BeZnSe<sub>2</sub> (space group I-42d, #122) was studied in ML-HSE06 hybrid DFT, where its electronic permittivity equals 5.9. Within ML-r2SCAN meta-GGA, Pd<sub>8</sub>PtIn<sub>2</sub> (space group C2/m, #12) is found to have an energy of formation of -0.3 eV per atom. Within ML-RPBE, the (110) facet of ZrScN<sub>2</sub> (space group P4/mmm, #123) is found to have an adsorption energy of N by RPBE of 1.2 eV. Within ML-HSE06 hybrid DFT, Ac<sub>2</sub>ZnO<sub>4</sub> (space group Pnma, #62) is found to have an electronic permittivity of 3.6.